Rough figures, taken from calculations and perturbed at random

According to approximate HSE06 hybrid DFT, a fluorine interstitial defect neighboring an oxygen interstitial defect in 4H-carborundum has a pair binding energy (Fermi energy at mid-gap, positive if bound) of 1.32 eV.